Machine-learning estimates, not calculations

According to ML-predicted HSE06, the Ba-Li pair (Ba_{In}–Li_{In}) in bixbyite In2O3 (Ia-3, no. 206) has a complex binding energy (Ba_{In}[−] + Li_{In}[0] ⇌ (Ba_{In}-Li_{In})[−], positive if bound) of 1.32 eV.
According to ML-estimated HSE06, Mg on Cd's site next to a vacancy of Te in zinc-blende CdTe (F-43m) has a complex binding energy (Mg_{Cd}[0] + V_{Te}[2+] ⇌ (Mg_{Cd}-V_{Te})[2+], positive if bound) of 0.05 eV.
At the ML-estimated HSE06 level, the Mg-Sc pair (Mg_{Si}–Sc_{Si}) in alpha-quartz SiO2 (P3221, no. 154) shows a complex binding energy (Mg_{Si}[2−] + Sc_{Si}[−] ⇌ (Mg_{Si}-Sc_{Si})[3−], positive if bound) of -1.95 eV.
According to ML-estimated HSE06, the La-C pair (La_{Zr}–C_{i}) in monoclinic ZrHfO4 (Pc, no. 7) (an ordered alloy) has a complex binding energy (La_{Zr}[−] + C_{i}[0] ⇌ (La_{Zr}-C_{i})[−], positive if bound) of 0.48 eV.
At the ML-HSE06 level, Ba on Zr's site next to Ni on Zr's site in monoclinic ZrO2 (P21/c) shows a complex binding energy (Ba_{Zr}[0] + Ni_{Zr}[−] ⇌ (Ba_{Zr}-Ni_{Zr})[−], positive if bound) of 1.57 eV.
At the surrogate HSE06 level, Ti on Hf's site next to interstitial Mn in HfO2 (Pca21) shows a complex binding energy (neutral defects, positive if bound) of 0.78 eV.
According to surrogate HSE06, the Ca-Zn pair (Ca_{Sn}–Zn_{Sn}) in rutile SnO2 has a complex binding energy (Ca_{Sn}[0] + Zn_{Sn}[0] ⇌ (Ca_{Sn}-Zn_{Sn})[0], positive if bound) of 1.55 eV.
At the ML-predicted HSE06 level, the As-O pair (As_{Si}–O_{Si}) in zinc-blende SiGe (F-43m, no. 216) (an ordered alloy) shows a complex binding energy (As_{Si}[+] + O_{Si}[2−] ⇌ (As_{Si}-O_{Si})[−], positive if bound) of 0.91 eV.
At the estimated HSE06 level, the S-Ta pair (S_{O}–Ta_{Al}) in alpha-Al2O3 shows a complex binding energy (S_{O}[2+] + Ta_{Al}[2+] ⇌ (S_{O}-Ta_{Al})[4+], positive if bound) of -1.12 eV.
According to ML-predicted HSE06, the Na-Si pair (Na_{i}–Si_{i}) in diamond cubic Si has a complex binding energy (neutral defects, positive if bound) of 1.06 eV.
At the ML-HSE06 level, the Si-Cl pair (Si_{S}–Cl_{i}) in 2H-WS2 shows a complex binding energy (Si_{S}[0] + Cl_{i}[+] ⇌ (Si_{S}-Cl_{i})[+], positive if bound) of 1.17 eV.
At the estimated HSE06 level, Ti on Ga's site next to W on Ga's site in InGaZnO4 (P2/m) (an ordered alloy) shows a complex binding energy (neutral defects, positive if bound) of -0.21 eV.
At the ML-HSE06 level, the Al-La pair (Al_{Sn}–La_{Sn}) in α-SnO shows a complex binding energy (neutral defects, positive if bound) of 0.75 eV.
According to ML-HSE06, the Na-Li pair (Na_{Ga}–Li_{i}) in ZB GaAs has a complex binding energy (Fermi level at the conduction band minimum, positive if bound) of 0.83 eV.
According to ML-HSE06, the Zr-Mn pair (Zr_{La}–Mn_{i}) in hexagonal La2O3 has a complex binding energy (Fermi level at the conduction band minimum, positive if bound) of 0.66 eV.
According to ML-estimated HSE06, the Be-Sr pair (Be_{Ga}–Sr_{Ga}) in beta-Ga2O3 (C2/m, no. 12) has a complex binding energy (Be_{Ga}[0] + Sr_{Ga}[−] ⇌ (Be_{Ga}-Sr_{Ga})[−], positive if bound) of 0.68 eV.